ML-r2SCAN meta-GGA gives Rh8AuSi2 (space group Amm2) a free-carrier plasma energy without interband screening of 3.33 eV. ML-r2SCAN meta-GGA gives Pt2InAs (space group P-6m2) a free-carrier plasma energy without interband screening of 6.06 eV.